Estimates for ideal, clean interfaces

ML-predicted r²SCAN+rVV10 gives CoSi(100) deposited on Ar(111) (remark: this method failed a lab check: work of separation) a work of separation of 0.19 J m⁻².

ML-predicted r²SCAN+rVV10 predicts that Pt2Ge(10-10) deposited on FeAl6(001) has a work of separation of 3.78 J m⁻².

ML-predicted r²SCAN+rVV10 predicts that Hf5Ge3(10-10) deposited on Ac(100) has a work of separation of 2.4 J m⁻².

ML-predicted r²SCAN+rVV10 gives YSF(10-10) deposited on NdS2(100) a work of separation of 0.75 J m⁻².

ML-predicted r²SCAN+rVV10 predicts that MgAg(100) deposited on ZrB12(100) has a work of separation of 2.54 J m⁻².

ML-predicted r²SCAN+rVV10 gives hexagonal C(0001) deposited on CsBr(100) (remark: this method failed a lab check: work of separation) a work of separation of 0.13 J m⁻².

ML-predicted r²SCAN+rVV10 gives Fm-3m HfC(100) on I-42d CuInSe2(110) (remark: this method failed a lab check: work of separation) a work of separation of 0.79 J m⁻².

ML-predicted r²SCAN+rVV10 gives P4/mmm SrNb4O6(001) on P63/mmc Ru(10-11) a work of separation of 2.12 J m⁻².

ML-predicted r²SCAN+rVV10 gives an Ag(001)/ScB2(10−11) stack (remark: this method has passed no lab check, and failed one on pairs that react) a work of separation of 2.18 J m⁻².

ML-predicted r²SCAN+rVV10 gives Ca4As2O(001) deposited on YPtSb(110) a work of separation of 1.06 J m⁻².

ML-predicted r²SCAN+rVV10 gives Au(111) deposited on BeSiN2(010) (remark: this method failed a lab check: work of separation) a work of separation of 1.2 J m⁻².

ML-predicted r²SCAN+rVV10 predicts that RuB2(110) deposited on MgSiAs2(110) (remark: this method failed a lab check: work of separation) has a work of separation of 1.97 J m⁻².